Estimated by a model fitted to DFT

Formula & Functional & Remark & Work per unit area to separate the interface into two free surfaces [J/m²] \\
\hline
rock-salt InTe(100) deposited on β-Mo$_{2}$N(001) & ML-estimated r²SCAN+rVV10 & - & 1.9 \\
Fm-3m HfC(100) on Fm-3m Yb(111) & ML-estimated r²SCAN+rVV10 & - & 2.1 \\
orthorhombic W$_{2}$C(010) deposited on orthorhombic ScAlN$_{2}$(010) [wurtzite (10-10)] & ML-estimated r²SCAN+rVV10 & this method failed a lab check: work of separation & 3 \\
hexagonal Mg(0001) deposited on tetragonal Mn$_{2}$Au(110) & ML-estimated r²SCAN+rVV10 & - & 2 \\
Pm-3m ScRh3(111) on Pnna SnWO4(010) & ML-estimated r²SCAN+rVV10 & this method failed a lab check: work of separation & 1.7 \\
Pnma NiGe(011) on Pna21 ZnGeN2(100) & ML-estimated r²SCAN+rVV10 & this method failed a lab check: work of separation & 2.4 \\
cubic LaPt$_{2}$(111) deposited on tetragonal La$_{2}$Pd$_{2}$O$_{5}$(110) & ML-estimated r²SCAN+rVV10 & this method failed a lab check: work of separation & 3 \\
fcc Rh(111) deposited on tetragonal WSi$_{2}$(101) & ML-estimated r²SCAN+rVV10 & - & 4.7 \\